Estimated by a model fitted to DFT

film of PtSe₂ (0001) [P3̄m1] on Bi₂Ru₂O₇ (111) [Fd3̄m] | estimated r²SCAN+rVV10 | work of separation (WoS) 0.87 J/m^2
film of La₂BiO₂ (101) [I4/mmm] on ZrPtGe (100) [Pnma] | estimated r²SCAN+rVV10 | work of separation (WoS) 2.75 J/m^2
Fm-3m Rh(100) on P63/mmc Zn(0001) | estimated r²SCAN+rVV10 | work of separation (WoS) 4.05 J/m^2
Y₂O₃ (110) (bixbyite type)–Ag (001) interface | estimated r²SCAN+rVV10 (remark: this method failed a lab check: a work of adhesion's change between two substrates) | interfacial cleavage energy 0.87 J/m^2
Pm-3m ZrIr3(110) on F-43m VFeSb(110) | estimated r²SCAN+rVV10 (remark: this method failed a lab check: work of separation) | work of separation (WoS) 4.74 J/m^2
film of Nd (0001) [P6₃/mmc] on NdZn (111) [Pm3̄m] | estimated r²SCAN+rVV10 | work of separation (WoS) 2.08 J/m^2
film of InGaAs₂ (112) [P4̄m2] [zincblende (110)] on SrF₂ (110) [Fm3̄m] | estimated r²SCAN+rVV10 | work of separation (WoS) 0.67 J/m^2
Ti₅Si₃ (101̄0) (Mn5Si3 type)–TiN (001) interface | estimated r²SCAN+rVV10 (remark: this method has passed no lab check, and failed one on pairs that react) | interfacial cleavage energy 1.9 J/m^2